Estimates for ideal, clean interfaces

Imm2 Cu2SnTe3(010) on Fm-3m NbN(100)
functional: ML-estimated r2SCAN+rVV10
work of separation: 0.88 J/m2

tetragonal Ni$_{2}$B (211)/tetragonal PrOI (001) stack
functional: ML-estimated r2SCAN+rVV10
remark: this method failed a lab check: work of separation
work of separation: 0.41 J/m2

zinc-blende BN (100)/ferroelectric orthorhombic HfO$_{2}$ (100) stack
functional: ML-estimated r2SCAN+rVV10
work of separation: 4.95 J/m2

cubic ThN (111)/cubic PdCu$_{3}$ (100) stack
functional: ML-estimated r2SCAN+rVV10
work of separation: 3.65 J/m2

tetragonal Ni$_{3}$P (100)/hexagonal Sm (0001) stack
functional: ML-estimated r2SCAN+rVV10
work of separation: 3.61 J/m2

anti-K2NiF4-type Ca$_{4}$Bi$_{2}$O (001)/hexagonal InGaO$_{3}$ (10$\bar{1}$2) stack
functional: ML-estimated r2SCAN+rVV10
work of separation: 1.2 J/m2

orthorhombic V$_{2}$B$_{3}$ (010)/P-Ti$_{3}$AlC (100) stack
functional: ML-estimated r2SCAN+rVV10
work of separation: 6.34 J/m2

Cmcm YGe(010) on Fddd TiGe2(010)
functional: ML-estimated r2SCAN+rVV10
work of separation: 2.14 J/m2